Estimates for ideal, clean interfaces

GeSe(001) on a SiGe(110) substrate / ML-predicted r²SCAN+rVV10 / separation work: 1.27 J/m²
PdTe2(0001) on a Hf3Si2(100) substrate / ML-predicted r²SCAN+rVV10 / separation work: 2.37 J/m²
Ru2Si(100) on a Sr3GeO(100) substrate / ML-predicted r²SCAN+rVV10 (remark: this method failed a lab check: work of separation) / separation work: 2.24 J/m²
Pt(111) on an AgLaOS(102) substrate / ML-predicted r²SCAN+rVV10 (remark: this method failed a lab check: work of separation) / separation work: 1.7 J/m²